## FeSc₃O₆ (No. 206)
ML-HSE06 hybrid DFT results
predicted band gap: 3.7 eV

## sodium tetrachloroindate (No. 19)
ML-HSE06 hybrid DFT results
predicted band gap: 4.9 eV

## RhMo₁₂O₁₆ (No. 2)
ML-HSE06 hybrid DFT results
predicted band gap: 0.5 eV

## Na₂InSbS₄ (No. 166)
ML-DD-r2SCANH results
predicted band gap: 1.7 eV

## CaCuN (No. 123)
ML-HSE06 hybrid DFT results
predicted band gap: 0.8 eV

## NaYAsH (P4/nmm)
ML-HSE06 hybrid DFT results
predicted band gap: 0.9 eV

## SrMgFe₂Sb₂ (No. 156)
ML-HSE06 hybrid DFT results
predicted band gap: 0.0 eV

## C₁₃H₁₂N₄O₂ (No. 11)
ML-HSE06 hybrid DFT results
predicted band gap: 3.2 eV